{"compound": "ScBi2CuO6", "space_group": "R3", "method": "ML-r2SCAN+U", "elastic constant C13 [GPa]": 76}